Neural-network predictions for materials that may not exist (not simulated directly)

At the ML-r2SCAN+SOC level, triclinic C8H10Cd2N4O10Se (P-1) shows a spin splitting of the conduction band of 0 meV. According to ML-r²SCAN, cubic erbium aluminum silicide (ErAl4Si) (F-43m) has an imaginary dielectric function ε2(633 nm) of 35. According to ML-r2SCAN+SOC, C12H12BrFN2O3 (P-1) has a r2SCAN-calculated gap including spin-orbit effects of 3.0 eV. According to ML-r²SCAN, hexagonal ZrMnGa intermetallic (P-62m) has a maximum plasma energy ħω_p of 3.2 eV.